# Approximate values from a learned model for possibly hypothetical materials

Within ML-r2SCAN, amorphous Ge63Al21Se16 oxynitride with 69% N (remark: a learned potential made the glass) is found to have a static k value of 10.4. a-Ta2O5–SiO2–GeO2 (41.8 mol% Ta2O5, 41.1 mol% SiO2, 17 mol% GeO2) was studied in ML-r2SCAN (remark: a learned potential made the glass), where its static k value equals 10.9.